Neural-network predictions for real and hypothetical materials

formula, symmetry, case, functional, remark, result
Ca5Ag3 on 4H-SiC(000-1), -, -, ML-DFT-r2SCAN, -, interfacial energy per unit area (γ_int) 1.39 J m-2
Sr2SnSe2S2, "Ama2, no. 40", S_Sr center, ML-r2SCAN with HSE06 band edges, further charges may be stable, (0/-1) CTL above the VBM 1.67 eV
Ag2CdSiSe4, "I-42m, no. 121", -, ML-r2SCAN and r2SCAN+rVV10, -, static relative permittivity 10.2
R-3c LaCuO3(10-14) on R-3m Sb2Te3(0001), -, -, ML-r2SCAN+rVV10 with HSE06 band edges, this method failed a lab check, φBn 0.22 eV
ZnNbFe, Ima2, -, ML-DFT-r2SCAN, -, bulk modulus 149 GPa
yavapaiite-type BaMo(PO4)2, -, -, ML-DFT-r2SCAN, -, E_f -2.64 eV atom⁻¹
Ag3TaS4, P-43m, Hf on Ta's site, ML-r2SCAN+rVV10 with HSE06 band edges, further charges may be stable, (0/-1) CTL above the VBM 0.35 eV
amorphous Nb0.9Ga0.1O2.4–GaN interface, -, -, ML-r2SCAN with hybrid band edges, a learned potential made the glass; this method failed a lab check, electron injection barrier 0.83 eV